Approximate values: calculated results with some random noise added.

According to approximate HSE06, the energy to transfer the dopant from the GaAs interior to the interface for B in place of Al or Ga at the interface of Al0.5Ga0.5As on GaAs(001) (1.56×10¹⁴ per cm²) equals -0.06 eV.
The E(impurity at interface) − E(impurity in bulk Si) obtained with approximate r²SCAN for the Si0.5Ge0.5/Si(111) interface containing Na interstitials (0.65×10¹⁴ cm⁻²) (remark: the alloy is an ordered stand-in) is -0.21 eV.
The predicted energy to transfer the dopant from the In0.5Ga0.5P interior to the interface for Cu as an interstitial at the interface of In0.5Al0.5P on In0.5Ga0.5P(001) (1.55×10¹⁴ per cm²), using approximate r²SCAN, is about -0.10 eV.
Note that the approximate r²SCAN energy to transfer the dopant from the In0.25Ga0.75As interior to the interface for substitutional Zn on the Ga or In site at the In0.25Ga0.75As/GaAs(001) heterointerface (1.56×10¹⁴ cm⁻²) is 0.03 eV.
Approximate HSE06 predicts the energy to transfer the dopant from the In0.5Ga0.5P interior to the interface for substitutional Mn on the Ga or In site at the In0.5Ga0.5P/GaAs(001) heterointerface (1.56×10¹⁴ cm⁻²) to be -0.1 eV.
In the case of substitutional Al on the Ga or In site at the In0.5Ga0.5P/GaAs(001) heterointerface (1.56×10¹⁴ cm⁻²), the energy to transfer the dopant from the GaAs interior to the interface from approximate r²SCAN is about -0.10 eV.
Next is the Si0.5Ge0.5/Si(110) heterojunction with P on an interfacial Ge or Si site (1.19×10¹⁴ cm⁻²) (remark: the alloy is an ordered stand-in), where approximate r²SCAN puts the energy to transfer the dopant from the Si0.5Ge0.5 interior to the interface at 0.0 eV.
For the energy to transfer the dopant from the GaN interior to the interface for substitutional Mg on the Ga or In site at the In0.25Ga0.75N/GaN(0001) heterointerface (2.85×10¹⁴ cm⁻²), the approximate r²SCAN value is about -0.2 eV.
For the E(impurity at interface) − E(impurity in bulk Si) of the Cu interstitial at the interface between Ge and the Si(001) substrate (1.69×10¹⁴ cm⁻²) (remark: another sort of site lies lower), approximate HSE06 yields about 0.0 eV.
For substitutional Sc on the Ga or In site at the In0.5Ga0.5P/GaAs(001) heterointerface (1.56×10¹⁴ cm⁻²), the energy to transfer the dopant from the In0.5Ga0.5P interior to the interface expected from approximate r²SCAN is about 0.11 eV.
As for P replacing As at the interface between Al0.25Ga0.75As and the GaAs(001) substrate (1.56×10¹⁴ cm⁻²), the energy to transfer the dopant from the Al0.25Ga0.75As interior to the interface with approximate HSE06 comes out at about -0.03 eV.
The predicted energy to transfer the dopant from the Si0.25Ge0.75 interior to the interface for Ga in place of Ge or Si at the interface of Ge on Si0.25Ge0.75(001) (0.79×10¹⁴ per cm²) (remark: the alloy is an ordered stand-in), using approximate r²SCAN, is -0.14 eV.
Estimated E(impurity at interface) − E(impurity in bulk Ge) for B substituting for Ge or Si at the Ge/Si(110) heterointerface (1.59×10¹⁴ cm⁻²) (approximate HSE06): about 0.1 eV.
The approximate r²SCAN value of the energy to transfer the dopant from the In0.5Al0.5P interior to the interface for Se in place of P at the interface of In0.5Al0.5P on In0.5Ga0.5P(001) (1.55×10¹⁴ per cm²) is -0.04 eV.
System: P replacing N at the interface between Al0.25Ga0.75N and the GaN(0001) substrate (2.85×10¹⁴ cm⁻²); functional: approximate HSE06; energy to transfer the dopant from the GaN interior to the interface: 0.02 eV.
